# ML estimates for real and hypothetical materials

When the V_C defect in C14H17N5 (space group P-1, No. 2) is calculated with ML-r²SCAN+rVV10 with HSE06 band edges (remark: further charges may be stable), the (0/−1) CTL above the VBM is 3.28 eV.
When β-Al0.5In0.25Ga1.25O3/β-Al1.5In0.5O3 on β-Al0.5In0.5GaO3(−201) is calculated with an ML model of a dielectric-dependent hybrid with spin–orbit coupling (remark: this method failed a lab check), the valence-band offset (β-Al0.5In0.25Ga1.25O3 minus β-Al1.5In0.5O3) is 0.30 eV.
We ran ML-r2SCAN on the dilute limit of Ge doping in fcc copper and found that its solution energy relative to the elemental solute is 0.05 eV.
We ran an ML model of a dielectric-dependent hybrid with spin–orbit coupling on K0.5Ag0.5NbO3/lead titanate, coherently strained to (001)-oriented NaTaO3 (remark: this method failed a lab check) and found that its conduction-band offset (PbTiO3 minus K0.5Ag0.5NbO3) is 0.49 eV.
When a-Al64P23Te13 is calculated with ML-r²SCAN+rVV10 (remark: a learned potential made the glass), the density is 3.62 g/cc.
When CaScFe4As5O24 (space group C2/m, No. 12) is calculated with ML-HSE06, the estimated VBM–CBM gap is 1.24 eV.
When C14H22I2N2O4PtSe2 (space group P-1, No. 2) is calculated with ML-r²SCAN+rVV10, the estimated VBM–CBM gap is 2.24 eV.
We ran ML-r2SCAN on the (100) surface plane of VPd2Pt5 (space group Pbam, No. 55) and found that its surface energy γ is 1.94 J m-2.
When a CoTl/alumina stack is calculated with ML-r2SCAN (remark: a learned potential made the glass), the unrelaxed W_sep is 0.28 J m-2.
We ran ML-r²SCAN+rVV10 on a bilayer of CuTe (remark: this method failed a lab check) and found that its work of separation is 0.344 J m-2.
When Pd6AuZn5 (space group Immm) is calculated with ML-r2SCAN, the B0 is 161 GPa.
We ran ML-r2SCAN on Sc3Cr4ReAs7 (space group P3m1, No. 156) and found that its estimated VBM–CBM gap is 0.00 eV.
When R-3m TlErS2(0001) on Pnma Sb2S3(100), fit 2 is calculated with ML-r²SCAN+rVV10 with HSE06 band edges (remark: 4f levels left out), the valence-band offset (TlErS2 minus Sb2S3) is 1.44 eV.
We ran ML-r2SCAN on the (3-2-12) surface of La2ZnSnS6 (space group R-3) (from the bulk band edges) and found that its ionization energy is 6.03 eV.
We ran ML-HSE06 with spin–orbit coupling on GaPSb (68.75% Sb)/HgCdS (56.25% Hg), coherently strained to (001)-oriented AlP (remark: this method failed a lab check) and found that its valence-band offset (GaP0.3125Sb0.6875 minus Hg0.5625Cd0.4375S) is 1.48 eV.
When Zn3Sn(CO3)4 (space group R32) is calculated with ML-r2SCAN, the estimated VBM–CBM gap is 3.92 eV.